Machine-learning estimates, not calculations

surrogate r2SCAN gives interstitial Co atoms carrying total charge 0 in rutile GeO2 a migration barrier of 0.28 eV.
ML-predicted r2SCAN predicts that interstitial Zn diffusion in C [Fd-3m] (diamond-cubic, charge +2) has a long-range migration barrier of 1.23 eV.